Learned estimates of DFT results for possibly hypothetical materials

| crystal | space group | theory | hole mass [m_e] |
|---|---|---|---|
| rhombohedral AgNiF₃ | R3̄c, no. 167 | ML-r2SCAN+U | 8.3 |